| Crystal | Space group | System | Method | Remark | Result |
|---|---|---|---|---|---|
| MgP2O6 | Pbcn, No. 60 | P on the Mg site | ML-DD-RSH-CAM | further charges may be stable | transition level above valence band (+1/0) 6.94 eV |
| InSe(0001) [P6_3/mmc] deposited on Cs2SnCl6(111) | - | - | ML-r2SCAN+rVV10 | this method failed a lab check | work of separation 0.20 J/m² |
| Ba2MgRhO6 | R-3, No. 148 | - | ML-HSE06 hybrid DFT | - | predicted band gap 1.33 eV |
| V2Mo2O11 | Pmn21 | - | ML-HSE06 hybrid DFT | - | predicted band gap 2.44 eV |
| Ba6Ca6Mg(SiO3)13 | R3, No. 146 | - | ML-r2SCAN meta-GGA | - | mean electron effective mass 0.50 m_e |
| Ge8H20N2O2Sn | Aea2, No. 41 | - | ML-r2SCAN+rVV10 | - | mean electron effective mass 0.89 m_e |
| Ba3As6O6N8 | P-3, No. 147 | N on the O site | ML-DD-RSH-CAM | further charges may be stable | transition level above valence band (+1/0) 1.10 eV |
| CuAlTe2 | I-42d, No. 122 | - | ML-r2SCAN+rVV10 | without LO-TO splitting | highest zone-center phonon frequency 323 cm-1 |